HgNi2Si2 (mercury nickel silicide) in No. 139, (103) facet by ML-DFT-r2SCAN => work function φ 4.6 eV
non-crystalline SiMgON (37.2 at.% Si, 5.6 at.% Mg, 12 at.% O and 45.2 at.% N) by ML-r²SCAN with HSE06's shift (remark: a learned potential made the glass; this method failed a lab check) => predicted band gap energy by the Tauc method 4.8 eV
Sn3WO6 (tin tungsten oxide) in No. 146, (14-50) facet, from the bulk band edges by ML-DFT-r2SCAN => VBM depth below vacuum 5.5 eV
amorphous Si57B43 oxide by ML-DFT-r2SCAN (remark: a learned potential made the glass) => total dielectric constant (electronic + ionic) 3.6
film of VP on Ga2AsSb(001) by ML-r²SCAN with HSE06 band edges (remark: this method failed a lab check) => n-type barrier height 0.2 eV
KZn2BO4 in Cc by ML-DFT-r2SCAN (remark: without LO-TO splitting) => ω_max(Γ) 1135 cm^-1
LaAuCu3 intermetallic in No. 107 by ML-DFT-r2SCAN => rigidity modulus 20 GPa
BiCuPtSe3 (bismuth copper platinum selenide) in No. 19, Pt antisite on the Bi site by ML-r²SCAN with HSE06 band edges (remark: further charges may be stable) => acceptor ionization energy (-1/0) 0.5 eV
Sc2InZr2 intermetallic in No. 65 by ML-r²SCAN, quasi-harmonic to first order => αV/3 at 300 K (r2SCAN) 10 ppm/K
film of PtSb on SiGe(110) by ML-DFT-r2SCAN => interfacial energy σ 0.2 J/m^2
Pt(001) on MgCO3(10−14) (calcite structure) by ML-r²SCAN+rVV10 with HSE06 band edges => n-type barrier height 3.6 eV
Y8CN3S4 in R-3m by ML-DFT-r2SCAN => predicted energy band gap 0.0 eV
film of NbS on GaAs(001) by ML-DFT-r2SCAN => interfacial energy σ 0.3 J/m^2
Na3P (sodium phosphide) in No. 198, P vacancy, in the growth that favours it most by ML-r²SCAN with HSE06 band edges (remark: further charges may be stable) => defect formation enthalpy with the Fermi energy at midgap 0.4 eV
amorphous Si67Mo25Nb8 oxide by ML-r²SCAN+rVV10 (remark: a learned potential made the glass) => modulus of elasticity 54 GPa
Na2ZrOsO6 (sodium zirconium osmium oxide) in No. 225 by ML-DFT-r2SCAN => rigidity modulus 93 GPa